Estimated by a model fitted to DFT

When Ba at a site normally held by Al with substitutional F on the O site as its nearest neighbour in α-Al2O3 is calculated with ML-estimated HSE06, the neutral-state association energy is 7.73 eV. When the Be_Hf-Li_i complex in monoclinic HfO2 in P21/c is calculated with surrogate HSE06, the binding energy (positive if they attract) (between neutral defects) is 5.54 eV. When the W_Zr substitutional defect paired with Sc substituting for Zr at nearest-neighbour distance in baddeleyite (ZrO2) is calculated with ML-estimated HSE06, the complex binding energy with E_F at the conduction band's bottom is -0.13 eV. We ran ML-HSE06 on W interstitial in charge state 0 in 3C-SiC and found that its migration barrier is 2.36 eV. When the +1 state of diffusing In interstitials in β-Ga2O3 is calculated with ML-HSE06, the migration enthalpy is 0.97 eV. We ran estimated HSE06 on a complex of C at a N site and Ta in place of one Ga atom in wurtzite GaN and found that its binding energy (positive if they attract) (between neutral defects) is 2.98 eV.